Estimates, from a fitted model

# ML-estimated enthalpy of formation from the elements [eV/at.]; ML-estimated volume per atom [Å³ per atom]; ML-estimated heat conductivity [W/mK]; ML-estimated compression modulus [GPa]; ML-estimated Youngs modulus [GPa]
Rb2SiI6 is -0.99, 41.3, 0.453, 11.7, 13.6
Nb3Rh0.95La0.05 is -0.27, 17.00, 18.1, 213, 235
RbAgTe (space group Pnma) is -0.71, 33.2, 0.78, 24.1, 32.2
BiSeH is -0.10, 21.5, 1.72, 28.9, 33.0
LiSi3 is -0.08, 17.85, 9.0, 68, 101
Nb3La5O15 is -3.48, 14.28, 2.15, 111, 146
SeH10SO9 is -1.08, 9.58, 0.92, 20.6, 23.4
ZnH1.39F0.61 (space group P4_2/mnm) is -0.76, 10.98, 3.38, 33.1, 47.4
B2Se3 is -0.23, 22.0, 8.7, 18.3, 29.6
Ru2Gd5O12 is -2.96, 13.28, 2.61, 156, 177
Sn0.89Sb0.11Au is -0.14, 22.2, 26.0, 79, 60
OGe2 is -0.78, 18.06, 9.3, 43.3, 64
Zr3Mn5 is -0.22, 15.70, 6.2, 128, 171
Zr2Ca3Cl14 is -2.38, 28.7, 1.29, 15.5, 23.4
Ir3Bi4 is -0.04, 22.5, 8.2, 114, 109
K2O3 is -1.09, 17.85, 1.70, 30.9, 32.1
MgH8Br2O4 is -1.25, 11.96, 1.50, 22.9, 29.6
Cd3AsBr3 is -0.75, 30.0, 0.85, 27.6, 32.3
CuNa2K2Br6 is -1.52, 29.9, 0.69, 14.9, 16.5
Y2Hf (space group Fd-3m) is -0.04, 29.2, 9.8, 54, 70
Cs3Pr2H15Al2 is -0.42, 16.23, 1.62, 23.1, 35.6
YZn3N3 is -0.69, 12.42, 5.8, 144, 216
Pb3ZrI6Cl4 is -1.04, 35.4, 0.351, 16.7, 21.3
SnH8I4O4 is -0.84, 18.19, 1.24, 13.0, 16.2
CuSn0.02I0.98 is -0.32, 28.3, 1.44, 35.2, 37.6
SiB is -0.07, 11.55, 37.0, 152, 302
F4InK is -2.90, 15.87, 2.77, 40.5, 47.7
NbRb2I6 is -1.11, 41.2, 0.445, 11.7, 13.9
LaBr4 is -1.97, 32.5, 0.79, 25.3, 25.4
FePt12Sc4 is -0.94, 15.58, 17.9, 215, 248
ZrSe1.25S0.75 is -1.61, 24.2, 6.0, 37.0, 60
Ta5Mg4O15 is -3.10, 11.45, 3.01, 156, 209